Estimates for ideal, clean interfaces

Compound & Method & Remark & Result \\
\hline
film of C2/m lutetium pyrosilicate (110) on P$\bar{3}$m1 tin disulfide (0001) & ML-estimated r2SCAN+rVV10 & - & interface separation energy 0.2 J/m^2 \\
film of Pnnm nickel diantimonide (110) on I$\bar{4}$2d zinc germanium phosphide (110) & ML-estimated r2SCAN+rVV10 & this method failed a lab check: work of separation & interface separation energy 1.4 J/m^2 \\
Pm-3n Nb3Te(111) on I4/mcm CuAl2(211) & ML-estimated r2SCAN+rVV10 & - & interface separation energy 3.6 J/m^2 \\
F-43m AlSb(110) on Pm-3m CsBr(100) & ML-estimated r2SCAN+rVV10 & - & interface separation energy 0.6 J/m^2 \\
film of Fm$\bar{3}$m Co$_2$FeAl(110) on Pnma Ca$_3$AsN(100) & ML-estimated r2SCAN+rVV10 & this method failed a lab check: work of separation & interface separation energy 1.2 J/m^2 \\
I-42m Ag2BaGeS4(100) on Fm-3m CaF2(111) & ML-estimated r2SCAN+rVV10 & - & interface separation energy 0.4 J/m^2 \\
film of Fd$\bar{3}$m LaRh$_2$(110) on Pnma GaO$_2$H(100) & ML-estimated r2SCAN+rVV10 & this method failed a lab check: work of separation & interface separation energy 1.1 J/m^2 \\
film of Fdd2 Y$_3$Ge$_5$(001) on P4$_2$/mnm germanium dioxide (100) & ML-estimated r2SCAN+rVV10 & this method failed a lab check: work of separation & interface separation energy 0.9 J/m^2 \\
film of P$\bar{6}$2m tantalum nitride (10$\bar{1}$1) on Im$\bar{3}$m niobium(100) & ML-estimated r2SCAN+rVV10 & - & interface separation energy 3.7 J/m^2 \\
Pm-3m ZrRu(100) on I4/mcm CoSn2(101) & ML-estimated r2SCAN+rVV10 & - & interface separation energy 3.6 J/m^2 \\
film of Fm$\bar{3}$m holmium monotelluride (100) on Cmce LaOS(201) & ML-estimated r2SCAN+rVV10 & this method failed a lab check: work of separation & interface separation energy 1.2 J/m^2 \\
film of Fm$\bar{3}$m actinium(100) on P6$_3$/mmc MgMoN$_2$(10$\bar{1}$2) & ML-estimated r2SCAN+rVV10 & this method failed a lab check: work of separation & interface separation energy 2.3 J/m^2 \\
film of I4/mmm La$_2$BiO$_2$(101) on P6$_3$/mmc manganese telluride (0001) & ML-estimated r2SCAN+rVV10 & this method failed a lab check: work of separation & interface separation energy 1.1 J/m^2 \\
film of P6$_3$/mmc lutetium(10$\bar{1}$0) on P4/nmm lanthanum oxyfluoride (101) & ML-estimated r2SCAN+rVV10 & this method failed a lab check: work of separation & interface separation energy 1.3 J/m^2 \\
Fm-3m Au(111) on Pm-3m YAg(111) & ML-estimated r2SCAN+rVV10 & - & interface separation energy 3.2 J/m^2 \\
film of Fm$\bar{3}$m silver(111) on F$\bar{4}$3m boron nitride (110) & ML-estimated r2SCAN+rVV10 & this method failed a lab check: work of separation & interface separation energy 0.8 J/m^2 \\
film of R$\bar{3}$m bismuth telluride (0001) on P2$_1$/m PbTi$_3$O$_7$(001) & ML-estimated r2SCAN+rVV10 & - & interface separation energy 0.3 J/m^2 \\
Pm-3m LuPd(110) on Cmce Ga(100) & ML-estimated r2SCAN+rVV10 & - & interface separation energy 2.3 J/m^2 \\
Pm-3m SrTl(110) on R-3m NaHoS2(0001) & ML-estimated r2SCAN+rVV10 & this method failed a lab check: work of separation & interface separation energy 0.9 J/m^2 \\
P63/mmc MoSe2(0001) on I41/amd BaCu2O2(100) & ML-estimated r2SCAN+rVV10 & - & interface separation energy 0.6 J/m^2 \\
rhenium(0001)/TiSi-terminated pentatitanium trisilicide (0001) (Mn5Si3 structure) interface & ML-estimated r2SCAN+rVV10 & this method has passed no lab check, and failed one on pairs that react & work of interfacial separation per unit area 4.9 J/m^2 \\
film of Fm$\bar{3}$m tantalum nitride (100) on P$\bar{6}$2m Pd$_2$Ge(10$\bar{1}$0) & ML-estimated r2SCAN+rVV10 & - & interface separation energy 2.4 J/m^2 \\
film of P6/mmm scandium diboride (0001) on P6$_3$/mcm Sc$_5$Ge$_3$(0001) & ML-estimated r2SCAN+rVV10 & - & interface separation energy 4.5 J/m^2 \\
film of P6$_3$/mmc thallium indium disulfide (0001) on Pnma tin monosulfide (100) & ML-estimated r2SCAN+rVV10 & - & interface separation energy 0.3 J/m^2 \\
film of Im$\bar{3}$m niobium(110) on Pmn2$_1$ copper zinc silicon sulfide (010) & ML-estimated r2SCAN+rVV10 & this method failed a lab check: work of separation & interface separation energy 2 J/m^2 \\
film of Pm$\bar{3}$m TbZn(100) on R$\bar{3}$m bismuth(01$\bar{1}$2) & ML-estimated r2SCAN+rVV10 & - & interface separation energy 2.1 J/m^2 \\
film of P$\bar{6}$2m Pt$_2$Ge(11$\bar{2}$1) on Pnna bismuth niobate (100) & ML-estimated r2SCAN+rVV10 & this method failed a lab check: work of separation & interface separation energy 1.1 J/m^2 \\
film of R$\bar{3}$m antimony(0001) on I4/mmm barium orthoplumbate (110) & ML-estimated r2SCAN+rVV10 & this method failed a lab check: work of separation & interface separation energy 0.6 J/m^2 \\
Pm-3m TiIr3(100) on Pm-3m NbIr3(110) & ML-estimated r2SCAN+rVV10 & - & interface separation energy 5.5 J/m^2 \\
platinum(111)/magnesium carbonate (10$\bar{1}$4) (calcite structure) interface & ML-estimated r2SCAN+rVV10 & this method failed a lab check: a work of adhesion's change between two substrates & work of interfacial separation per unit area 0.6 J/m^2 \\
lead(111)/lanthanum scandate (001) (orthorhombic perovskite structure) interface & ML-estimated r2SCAN+rVV10 & this method failed a lab check: a work of adhesion's change between two substrates & work of interfacial separation per unit area 0.6 J/m^2 \\
film of P6/mmm CoSn(10$\bar{1}$0) on Pm$\bar{3}$m TiRe(111) & ML-estimated r2SCAN+rVV10 & - & interface separation energy 4 J/m^2 \\